Values estimated by a neural network (not calculations)

According to ML-r2SCAN+rVV10, an Al(111)/Sr₂TiO₄(001) stack (remark: this method failed a lab check) has a work of separation of 1.10 J/m².

According to ML-r2SCAN+rVV10, an Al₃Sc(111)/YAlO₃(100) stack (remark: this method failed a lab check) has a work of separation of 1.36 J/m².

According to ML-r2SCAN+rVV10, an Al(001)/Ti₂N(101) stack (remark: this method failed a lab check) has a work of separation of 2.79 J/m².

According to ML-r2SCAN+rVV10, Ru(0001) on Ta-ended TaB2(0001) (aluminium diboride structure) (remark: this method failed a lab check) has a work of separation of 6.18 J/m².

According to ML-r2SCAN+rVV10, an AgMg(110)/NiSi₂(110) stack (remark: this method failed a lab check) has a work of separation of 2.06 J/m².

At the ML-r2SCAN+rVV10 level, a La(001)/ZrO2-terminated BaZrO₃(001) stack (remark: this method failed a lab check) shows a work of separation of 1.60 J/m².

According to ML-r2SCAN+rVV10, a Pt₃Sn(111)/MgB₂(101̄1) stack (remark: this method failed a lab check) has a work of separation of 3.20 J/m².

At the ML-r2SCAN+rVV10 level, TiN(001) on B-ended ScB2(0001) (aluminium diboride structure) (remark: this method failed a lab check) shows a work of separation of 3.28 J/m².

At the ML-r2SCAN+rVV10 level, an In(101)/CdF₂(110) stack (remark: this method failed a lab check) shows a work of separation of 0.87 J/m².

According to ML-r2SCAN+rVV10, Pb(111) on YAlO3(010) (orthorhombic perovskite structure) (remark: this method failed a lab check) has a work of separation of 1.20 J/m².

According to ML-r2SCAN+rVV10, a Cd(0001)/B-terminated Ta₂B(001) stack (remark: this method failed a lab check) has a work of separation of 1.95 J/m².

At the ML-r2SCAN+rVV10 level, a Sb(0001)/YSi(010) stack (remark: this method failed a lab check) shows a work of separation of 1.24 J/m².

According to ML-r2SCAN+rVV10, a Ga(010)/SnO₂(100) stack (remark: this method failed a lab check) has a work of separation of 1.59 J/m².

According to ML-r2SCAN+rVV10, Pt(001) on B-ended TiB2(0001) (aluminium diboride structure) (remark: this method failed a lab check) has a work of separation of 4.88 J/m².

At the ML-r2SCAN+rVV10 level, an Ir(111)/TiO2-terminated SrTiO₃(001) stack (remark: this method failed a lab check) shows a work of separation of 1.50 J/m².

At the ML-r2SCAN+rVV10 level, an Au(001)/RhSi(001) stack (remark: this method failed a lab check) shows a work of separation of 2.41 J/m².

According to ML-r2SCAN+rVV10, a Cd(0001)/Sc-terminated ScB₂(112̄1) stack (remark: this method failed a lab check) has a work of separation of 1.63 J/m².

At the ML-r2SCAN+rVV10 level, an Ag(111)/Y₂O₃(110) stack (remark: this method failed a lab check) shows a work of separation of 0.88 J/m².

At the ML-r2SCAN+rVV10 level, a RuAl(110)/YAlO₃(001) stack (remark: this method failed a lab check) shows a work of separation of 1.70 J/m².

According to ML-r2SCAN+rVV10, Ir(111) on NaTaO3(010) (orthorhombic perovskite structure) (remark: this method failed a lab check) has a work of separation of 0.68 J/m².

According to ML-r2SCAN+rVV10, a Pd(001)/Ti₂N(110) stack (remark: this method failed a lab check) has a work of separation of 4.47 J/m².

According to ML-r2SCAN+rVV10, a Sb(0001)/Ti-terminated Ti₂SC(0001) stack (remark: this method failed a lab check) has a work of separation of 2.19 J/m².

According to ML-r2SCAN+rVV10, a Zn(0001)/NbSi₂(0001) stack (remark: this method failed a lab check) has a work of separation of 2.27 J/m².

According to ML-r2SCAN+rVV10, a Li(110)/C54-structured TiSi₂(111) stack (remark: this method failed a lab check) has a work of separation of 1.88 J/m².

According to ML-r2SCAN+rVV10, a Cu₃Au(111)/corundum-structured Al₂O₃(011̄2) stack (remark: this method failed a lab check) has a work of separation of 1.07 J/m².

At the ML-r2SCAN+rVV10 level, a RuAl(110)/Ti-terminated Ti₃SiC₂(0001) stack (remark: this method failed a lab check) shows a work of separation of 4.98 J/m².

At the ML-r2SCAN+rVV10 level, a V(110)/CaO(001) stack (remark: this method failed a lab check) shows a work of separation of 1.25 J/m².

According to ML-r2SCAN+rVV10, a Rh(001)/TaSi₂(112̄1) stack (remark: this method failed a lab check) has a work of separation of 5.34 J/m².

At the ML-r2SCAN+rVV10 level, a CuPd(110)/Hf-terminated HfB₂(0001) stack (remark: this method failed a lab check) shows a work of separation of 4.91 J/m².

At the ML-r2SCAN+rVV10 level, an Ir(111)/Si-terminated RuSi(111) stack (remark: this method failed a lab check) shows a work of separation of 3.91 J/m².

At the ML-r2SCAN+rVV10 level, an In(101)/Mo₅Si₃(101) stack (remark: this method failed a lab check) shows a work of separation of 2.31 J/m².

At the ML-r2SCAN+rVV10 level, a Ta(110)/B-terminated ReB₂(0001) stack (remark: this method failed a lab check) shows a work of separation of 5.27 J/m².